According to ML-r2SCAN+rVV10, monolayer ZrNCl in contact with TaSe2 has an unrelaxed W_sep of 0.23 J/m².
According to ML-r²SCAN, BaCuMg14O16 in Pmmm (remark: without LO-TO splitting) has a highest phonon wavenumber at q = 0 (without LO–TO splitting) of 683 cm-1.
At the ML-r2SCAN+rVV10 level, amorphous Ge77La23 oxynitride with 50% N (remark: a learned potential made the glass) shows a ρ of 5.27 g/cm³.
At the ML-r2SCAN+rVV10 with HSE06 band edges level, AlP(110)/RbO(001) shows a hole barrier from AlP into RbO of -1.13 eV.